Surrogate-model predictions

compound & method & remark & separation work [J m⁻²] \\
\hline
MoP (10-11)/LaSb (100) & ML-r2SCAN+rVV10 & - & 1.9 \\
P42/mnm TaO2(110) on I41/amd TiO2(101) & ML-r2SCAN+rVV10 & this method failed a lab check: work of separation & 1.38 \\
Pca21 HfO2(110) on Pm-3m K3AuO(110) & ML-r2SCAN+rVV10 & - & 0.81 \\
Pm-3m TiRe(111) on Fddd TiGe2(010) & ML-r2SCAN+rVV10 & - & 4.59 \\
I4/mcm CuAl2(101) on Pnma CaH2(011) & ML-r2SCAN+rVV10 & this method failed a lab check: work of separation & 1.35 \\
SrCaSi (001)/Sm2O2Te (102) & ML-r2SCAN+rVV10 & - & 0.92 \\
Pm-3m AuZn(110) on I-42d AgGaTe2(101) & ML-r2SCAN+rVV10 & this method failed a lab check: work of separation & 1.05 \\
WSi2 (110)/Ir (111) & ML-r2SCAN+rVV10 & - & 5.45 \\
CrB (010)/Co2MnSi (111) & ML-r2SCAN+rVV10 & - & 5.22 \\
P21/c Pd7Se2(10-1) on Fm-3m Rh2P(100) & ML-r2SCAN+rVV10 & - & 3.22 \\
YGa2 (11-20)/hexagonal NbN (10-11) & ML-r2SCAN+rVV10 & - & 2.77 \\
Cu (111)/KErS2 (0001) & ML-r2SCAN+rVV10 & this method failed a lab check: work of separation & 0.37 \\
P42/mcm AgTaF6(001) on Fm-3m SnTe(100) & ML-r2SCAN+rVV10 & - & 0.51 \\
I4/mmm Sr3Ti2O7(001) on P4/nmm LaCuOS(102) & ML-r2SCAN+rVV10 & - & 1.04 \\
NiSi2 (111)/MoP2 (111) & ML-r2SCAN+rVV10 & - & 1.95 \\
P63/m Nb3Te4(10-10) on Pnma IrGe(001) & ML-r2SCAN+rVV10 & - & 1.72 \\
Pm-3m TaIr3(100) on I4/mcm RbN3(001) & ML-r2SCAN+rVV10 & this method failed a lab check: work of separation & 1.55 \\
TaSi2 (10-10)/CdAs2O6 (10-10) & ML-r2SCAN+rVV10 & this method failed a lab check: work of separation & 3.19 \\
R-3m LiPb(11-20) on Pn-3m Ag2O(100) & ML-r2SCAN+rVV10 & this method failed a lab check: work of separation & 2.01 \\
Cr3C2 (100)/LaPb3 (100) & ML-r2SCAN+rVV10 & - & 2.39 \\
TiAl (001)/CoAl (111) & ML-r2SCAN+rVV10 & - & 5.36 \\
SrNiF6 (10-10)/BaS3 (001) & ML-r2SCAN+rVV10 & - & 1.14 \\
FeNi3 (110)/Nb3Au (100) & ML-r2SCAN+rVV10 & - & 4.51 \\
Na (110)/Nb2AlC (10-10) & ML-r2SCAN+rVV10 & - & 0.87 \\